ML-r2SCAN+rVV10 gives a (111)-oriented SnMg surface in Cmcm a work function of 4.02 eV. ML-DFT (PBEsol) gives a (112)-oriented Hf₂In surface in Pnma a work function of 4.19 eV.